{"formula": "glassy TaSnOx (Ta:Sn = 75:25)", "xc": "ML-r2SCAN", "remark": "a learned potential made the glass", "static dielectric constant": 17.2}
{"formula": "ScCu/Ga2AsSb (110) contact", "xc": "ML-r2SCAN", "interface energy [J/m²]": -0.90}